Surrogate-model predictions for materials that may not exist (not first-principles results).

Compound	Theory	Remark	n-type SBH [eV]
Mo3Os–4H-SiC (000-1) interface	ML-r2SCAN with HSE06 band edges	this method failed a lab check	1.25
PtPb4–AlP (110) interface	ML-r2SCAN with HSE06 band edges	this method failed a lab check	0.88
TiTe–ZnTe (001) interface	ML-r2SCAN with HSE06 band edges	this method failed a lab check	1.25
ScRe2–AlGaN2 (0001) interface	ML-r2SCAN with HSE06 band edges	this method failed a lab check	0.96
SrVO3–AlP (001) interface	ML-r2SCAN with HSE06 band edges	this method failed a lab check	1.30
Cu2Sb–AlGaSb2 (001) interface	ML-r2SCAN with HSE06 band edges	this method failed a lab check	0.49
VSi2–CdS (10-10) interface	ML-r2SCAN with HSE06 band edges	this method failed a lab check	0.17
Zr5Si3 on H-terminated diamond(001)	ML-r2SCAN with HSE06 band edges	this method failed a lab check	4.60
Ta5Sb4–c-BN (001) interface	ML-r2SCAN with HSE06 band edges	this method failed a lab check	3.18
RuSb on ZnS(001)	ML-r2SCAN with HSE06 band edges	this method failed a lab check	1.76
Ti3Pt5–In2AsP (001) interface	ML-r2SCAN with HSE06 band edges	this method failed a lab check	-0.01
TiPt8 on InGaAs2(001)	ML-r2SCAN with HSE06 band edges	this method failed a lab check	0.03